# Neural-network predictions for real and hypothetical materials

ML-DD-RSH-CAM run on SrGa2O4 (space group I-4, No. 82), N-for-O substitution (remark: further charges may be stable) finished: transition level above valence band (+1/0) = 3.16 eV
ML-r2SCAN, with HSE06's ε∞ run on Mg3VO6 (space group Cmc21, No. 36) finished: static dielectric constant = 11.1